Estimates, from a fitted model

# ML-estimated fundamental band gap [electron volts]; ML-estimated modulus of rigidity [GPa]; ML-estimated volume per atom [Å³]
Rb₃Sb₁.₉₁Bi₀.₀₉Br₉ = 2.4 7.1 37.0
NaLa1.84Gd0.16TaO6 = 4.6 57 13.98
Tl₂GeS₅ = 2.1 12.0 25.6
Tb0.2Tm0.8TaO4 = 4.9 76 12.18
As₂Te₂S = 0.9 20.4 26.1
barium vanadium zinc sulfide (Ba₂V₂ZnS₈) = 1.6 16.7 24.6
GeAs₂H₁₆C₆Br₂ = 4.1 4.97 12.31
Pr₀.₇₅Nd₀.₂₅ZnAsO = 1.6 43.2 18.51
F-43m Cd0.7Hg0.3S = 1.7 17.2 25.0
SiV₃.₈P₀.₂O₈ = 1.1 73 10.59
Sr2Zn0.78Ni0.22TeO6 = 4.0 49.1 12.57
Re0.2Cs0.8O2 = 2.9 9.0 19.49
Cs₂AgSb₀.₄₆Au₀.₅₄Cl₆ = 2.0 7.8 30.5
PrReMoS8 = 1.3 18.9 23.0
Ta₀.₅Hf₀.₅N₀.₂O₁.₈ = 3.0 93 11.81
Ama2 EuSiHgSe₄ = 2.2 17.5 26.9